Estimates, from a fitted model

# ML-estimated formation enthalpy [eV/atom]
O4TeZn: -1.38
CdH11Lu3O11S: -1.84
Hf5Al3: -0.37
NaLu2F7 [P2]: -4.10
SrCo2: 0.11
Tb2Cd: -0.29
ordered KErSe1.5S0.5: -2.02
La1.14Sb0.86Se0.06: -1.31
PrHSe2: -1.41
Ba4Ce3H2O11: -3.11
Pt17Ge12 [I-43m]: -0.45
BrF2K: -1.80
Cs2Cr2Te7: -0.56
MnNi2: -0.13
Rb3Al11: -0.07
Nb2Si2O: -1.24